Surrogate-model predictions

estimated HSE06 run on β-Ga2O3, Mg on Ga's site next to interstitial F (remark: shallow levels aren't counted) finished: charge transition level (+1/0) below the conduction band minimum = 3.69 eV
ML-predicted HSE06 run on wurtzite AlN, interstitial H next to interstitial Na (remark: shallow levels aren't counted) finished: E(+2/0) − E_VBM = 2.62 eV
ML-predicted HSE06 run on orthorhombic Si2N2O, interstitial Mn in the +2 charge state finished: hopping barrier for long-range diffusion = 0.37 eV
ML-estimated HSE06 run on hexagonal La2O3, C on O's site next to interstitial Fe finished: binding energy (positive if they attract) (C_O(-2) + Fe_i(0) → C_O–Fe_i(-2)) = 0.65 eV
ML-estimated HSE06 run on ferroelectric orthorhombic HfO2, Na on Hf's site next to interstitial Mn finished: binding energy evaluated at the host's own trapped hole's level = 0.67 eV
ML-predicted HSE06 run on α-quartz SiO2, nearest-neighbor pair of a H interstitial and a Ga atom occupying a Si site finished: pair binding energy at total charge 0 = 1.81 eV
estimated r2SCAN run on ZrO2 (P42/nmc), Ga_int with charge +1, tetragonal finished: activation energy for migration = 1.68 eV
ML-predicted HSE06 run on h-BN, fluorine substituting for nitrogen next to an oxygen atom occupying a nitrogen site finished: complex binding energy for total charge +2 = -0.96 eV